To the reader: each result here is what a machine-learned model estimates the named functional would give, not a calculation or measurement. Some random noise has been added.

For reference, the ML-predicted r2SCAN segregation energy per dopant atom for the Ti3Au/Si(001) interface with one Zn atom in an interstitial position (remark: an idealized interface) is about -1.5 eV.
For a system consisting of the Br_Se substitutional defect as a nearest neighbour of interstitial vanadium in WSe2 (P63/mmc), the ML-predicted HSE06 pair dissociation energy (energy needed to split the neutral pair into isolated neutral defects) is about 0.2 eV.
For an interstitial Cu atom at the TaSn2 (relaxed from COD 1527604)/Si(001) interface (remark: an idealized interface), the ML-predicted r2SCAN segregation energy (final minus initial energy as the dopant leaves the semiconductor interior for the best interface site) is -1.84 eV.
The predicted relaxed film-substrate work of separation for the CoAl(110)/MgO(001) (rock salt structure) interface after the addition of Cl at a coverage of 0.20 ML (remark: not checked against measurements), using ML-predicted r2SCAN, is 0.2 J/m².
If you need the defect binding energy (pair and separate parts all uncharged, positive means bound) for a complex of an extra C atom between lattice sites and an interstitial Fe atom at nearest-neighbour separation in germanium, ML-predicted HSE06 gives 2.2 eV.
If you need the interfacial work of separation (both surfaces relaxed, impurity retained by the one that binds it more strongly) for Pt(111) on SnO2(101) (rutile structure) with 12.0 atoms/nm² of O where the two meet (remark: this method failed a lab check: a work of adhesion's change between two substrates), ML-predicted r2SCAN+rVV10 gives 0.4 J/m2.
For the binding energy (separated minus paired, all defects neutral) for one Cu atom in place of a host Si atom with substitutional Sr on the Si site as its nearest neighbour in ZrSiO4, the ML-predicted HSE06 value is about 0.6 eV.
The table lists the ML-predicted HSE06 pairing energy (isolated neutral defects minus neutral pair, positive if bound) for the nearest-neighbour configuration of substitutional Br on the Si site and one Br atom in place of a host Si atom in Si (Fd-3m) as 2.5 eV.
If you need the best-site segregation energy (interface minus semiconductor interior) for a single H interstitial where Nb2Se3 meets Si(110) (remark: an idealized interface), ML-predicted r2SCAN gives -1.21 eV.
With exchange and correlation described by ML-predicted HSE06, the pair binding energy (neutral charge states, negative if unbound) for zircon, ZrSiO4 containing a vacancy left by a missing Zr atom and Ru on the Si sublattice as nearest neighbours is 3.5 eV.
The pair binding energy for Si on the Mo sublattice adjacent to substitutional Bi on the Mo site in MoS2 (P63/mmc) (remark: all defects neutral), according to ML-predicted HSE06, is 0.1 eV.
The ML-predicted HSE06 data give the binding energy (separated minus paired, all defects neutral) for a defect pair in zinc-blende AlAs with Zn at a site normally held by Al next to the Pd interstitial as 1.2 eV.
For the Ba-on-Si substitution and Ta at a site normally held by Ge in adjacent positions in the SiGe (F-43m) lattice, the pair stabilization energy (energy saved by combining two neutral defects into a neutral complex) expected from ML-predicted HSE06 is 3.59 eV.
Q: What is the ML-predicted HSE06 defect binding energy (pair and separate parts all uncharged, positive means bound) for an extra Na atom between lattice sites immediately neighbouring Ti on the Si sublattice in Si3N4? A: 1.0 eV.
ML-predicted r2SCAN+rVV10 | Bi(0001) bonded to B-ended ZrB2(0001) (aluminium diboride structure) with 1.3e15 atoms/cm² of O in between (remark: this method has passed no lab check, and failed one on pairs that react) | interfacial work of separation | 0.58 J/m2
ML-predicted r2SCAN puts the segregation energy (final minus initial energy as the dopant leaves the semiconductor interior for the best interface site) for Ga at a site normally held by Ge at the junction of La and Ge(111) (remark: an idealized interface) at about -1.5 eV.
For Pt(001) on Pd-ended PdCoO2(0001) (delafossite structure) with O at 0.82 monolayer coverage between them (remark: not checked against measurements), we find the ML-predicted r2SCAN relaxed separation energy per unit area to be 2.16 J/m².
